Machine-learning estimates, not calculations

orthorhombic Ir2Si(001) on tetragonal Zr3Si(110)
functional: ML-r²SCAN+rVV10
work of separation: 5.25 J/m2

Au(111) on BaO(110) (rock salt structure)
functional: ML-r²SCAN+rVV10
remark: this method failed a lab check: a work of adhesion's change between two substrates
work of separation: 0.85 J/m2

orthorhombic SRO(010) on hexagonal copper scandium oxide (11-20)
functional: ML-r²SCAN+rVV10
remark: this method failed a lab check: work of separation
work of separation: 1.66 J/m2

Pmmn Cu3Sn(100) on P63/mmc Re(0001)
functional: ML-r²SCAN+rVV10
work of separation: 4.05 J/m2

cubic HfW2(110) on hexagonal Y5Ge3(10-10)
functional: ML-r²SCAN+rVV10
work of separation: 3.59 J/m2

Fm-3m TiN(100) on Pm-3m MgPd(100)
functional: ML-r²SCAN+rVV10
work of separation: 1.93 J/m2

tetragonal magnesium silicon arsenide (101) on cubic zinc selenide (110)
functional: ML-r²SCAN+rVV10
work of separation: 0.73 J/m2

orthorhombic dysprosium chloride (001) on cubic cadmium selenide (110)
functional: ML-r²SCAN+rVV10
work of separation: 0.16 J/m2

hexagonal zirconium(10-10) on orthorhombic BaPd(010)
functional: ML-r²SCAN+rVV10
work of separation: 1.77 J/m2

monoclinic tantalum triselenide (10-1) on cubic titanium carbide (100)
functional: ML-r²SCAN+rVV10
work of separation: 0.33 J/m2

trigonal calcium metaantimonate (10-11) on orthorhombic cesium peroxide (011)
functional: ML-r²SCAN+rVV10
work of separation: 0.51 J/m2

cubic rubidium auride (100) on orthorhombic barium titanate (100)
functional: ML-r²SCAN+rVV10
work of separation: 0.69 J/m2

R32 Ni3S2(10-11) on Pm-3m Pd3Sn(111)
functional: ML-r²SCAN+rVV10
work of separation: 1.67 J/m2

orthorhombic calcium bromide (010) on cubic boron phosphide (100)
functional: ML-r²SCAN+rVV10
work of separation: 0.35 J/m2

orthorhombic TaNi3(001) on hexagonal cadmium sulfide (10-10)
functional: ML-r²SCAN+rVV10
remark: this method failed a lab check: work of separation
work of separation: 1.79 J/m2

P-6m2 TaN(10-10) on Fm-3m ScN(100)
functional: ML-r²SCAN+rVV10
remark: this method failed a lab check: work of separation
work of separation: 1.06 J/m2